Surrogate-model predictions for known or invented materials (not simulated directly):

At the ML-DFT-r2SCAN level, ZnFeCaGe<sub>2</sub> (I-4m2, tetragonal) shows a N(E<sub>F</sub>) of 0.314 per eV per atom.